Wherever a method is named below, the value is a machine-learned estimate of what it would give, not a calculation or measurement. Some random noise has been added.

Estimated interstitial binding energy (relative to the existing neutral cluster and a distant neutral interstitial, positive if bound) for interstitial F added to the dopant-decorated vacancy CV in germanium (ML-predicted HSE06): 2.4 eV.
The ML-predicted r2SCAN+rVV10 value of the impurity-modified work of separation for RuAl(110)/YOF(0001) (rhombohedral oxyfluoride structure) with 5.0e14 atoms/cm² of O between film and substrate (remark: this method failed a lab check: a work of adhesion's change between two substrates) is 0.65 J/m².
The ML-predicted r2SCAN+rVV10 data give the relaxed work of separation (impurity left on the energetically preferred surface) for rock salt-type LiF(001) covered first with F at a dose of 1.4e15 cm^-2 and then with Al(001) (remark: this method failed a lab check: a work of adhesion's change between two substrates) as about 0.4 J/m².
For a single S interstitial attached to the Bi4V complex in germanium, ML-predicted HSE06 gives the trapping energy (energy released when the neutral cluster binds one more neutral interstitial) as about 0.9 eV.
Estimated pairing energy (isolated neutral defects minus neutral pair, positive if bound) for a pair of adjacent defects in BeO comprising a vacant Be site and a single Cl atom replacing O (ML-predicted HSE06): 7.87 eV.
The binding energy (drop in energy from two distant neutral defects to one neutral pair) obtained with ML-predicted HSE06 for S on a host lattice site and a single O atom replacing Si on neighbouring sites in Si (Fd-3m) is 2.2 eV.
Q: What is the ML-predicted r2SCAN+rVV10 impurity-modified work of separation for a layer of RuAl(110) on a substrate of NiGe(011) (MnP structure) with a sheet density of 9.8e14 N atoms per cm² sandwiched between them (remark: this method has passed no lab check, and failed one on pairs that react)? A: 1.5 J/m2.
The relaxed adhesion energy (work per area to split the interface, minimized over which surface keeps the impurity) for an interface holding H impurities at 2.8e14 cm⁻² between Pd(001) and TiN(001) (rock salt structure) (remark: this method has passed no lab check, and failed one on pairs that react), according to ML-predicted r2SCAN+rVV10, is 2.73 J/m2.
In the case of Be at a site normally held by Si at the Hf5Ge3/Si(111) interface (remark: an idealized interface), the solute segregation energy (energy with the dopant at its preferred interface site less that with it in the semiconductor) from ML-predicted r2SCAN is about -1.9 eV.
The interstitial trapping energy (energy before capture minus energy after, neutral charge states throughout) obtained with ML-predicted HSE06 for the vanadium interstitial trapped by a vacancy decorated with one In on adjacent substitutional sites in Si (Fd-3m) is 2.0 eV.
Estimated bulk-to-interface segregation energy for the amorphous Y0.8Ta0.2O1.7/SiGe3(001) heterointerface hosting a single vanadium interstitial (remark: an idealized interface; a learned potential made the glass) (ML-predicted r2SCAN): -2.3 eV.
